Machine-learning estimates, not calculations

With surrogate r2SCAN+rVV10, we obtain for Pd$_{4}$Se (100) [P-42$_{1}$c] deposited on ZrRh$_{3}$ (110) [Pm-3m] a work of separation per unit area of 4.17 J m⁻².

With surrogate r2SCAN+rVV10, we obtain for silver subfluoride (10-10) [P-3m1] deposited on silicon diselenide (010) [Ibam] (remark: this method failed a lab check: work of separation) a work of separation per unit area of 0.44 J m⁻².

With surrogate r2SCAN+rVV10, we obtain for Li(110) on MgB-ended MgB2(10−14) (aluminium diboride structure) (remark: this method has passed no lab check, and failed one on pairs that react) an interface separation energy of 2.02 J m⁻².

With surrogate r2SCAN+rVV10, we obtain for YMg (110) [Pm-3m] deposited on diplatinum silicide (100) [I4/mmm] a work of separation per unit area of 3.27 J m⁻².